Estimates, from a fitted model

Columns: ML-estimated elastic constant C11 [GPa]; ML-estimated volume per atom [Å^3]; ML-estimated linear thermal expansion coefficient [10⁻⁶/K]; ML-estimated thermal conductivity [W/(cm K)]; ML-estimated formation energy [eV/atom]
BaKF3: 77 20.4 24.6 0.0242 -3.67
In$_{0.7}$Ho$_{0.3}$N: 235 14.68 6.7 0.099 -0.63
K$_3$Tl$_4$Cd$_3$F$_{15}$: 63 17.72 24.2 0.0090 -2.35
TiFeRh: 256 13.87 11.0 0.115 -0.50
cubic praseodymium titanate (Pr$_2$Ti$_2$O$_7$) (Fd$\bar{3}$m): 306 12.42 10.5 0.0186 -3.62
CaTi$_2$CdO$_6$: 284 11.43 10.9 0.0219 -2.99
cubic AuCoV (Im$\bar{3}$m): 246 13.72 11.2 0.128 -0.06
CeIn$_{12}$Ru$_4$: 153 21.6 13.0 0.0479 -0.26
Cs$_2$Mn$_{0.92}$Zn$_{0.08}$F$_6$: 26.2 19.32 30.2 0.0097 -2.89
Rh$_{0.77}$Ru$_{0.23}$: 439 13.64 8.1 1.12 0.00
Ta0.9Ti0.1: 256 18.06 7.2 0.286 -0.03
tetragonal ScTi$_8$Fe$_4$ (I4/mmm): 213 15.56 10.4 0.106 -0.18
DyGeAs: 150 21.1 12.2 0.088 -0.99
K$_2$Hg$_2$O$_3$: 60 20.7 23.4 0.0158 -1.03
Mo$_{0.96}$Re$_{0.04}$: 456 15.49 5.3 1.10 -0.01
TaTiVIn: 197 17.31 8.9 0.164 -0.11
MnTaNi: 273 13.57 10.0 0.116 -0.23
TaNbMo$_{0.15}$V$_{0.85}$: 268 16.92 7.1 0.177 -0.05
Fe$_{0.58}$Mn$_{0.42}$: 162 12.22 13.2 0.146 -0.03
Eu$_{0.8}$Sm$_{0.2}$: 23.0 45.2 29.2 0.0190 -0.08
TbVInIr: 172 19.17 10.9 0.066 -0.50
lithium aluminum disulfide (LiAlS$_2$): 71 19.69 9.0 0.104 -1.50
Kr0.92Sb0.08: 7.7 43.4 45.7 0.0147 -0.59
CeCuSiB$_2$Rh$_2$: 285 13.69 9.6 0.107 -0.70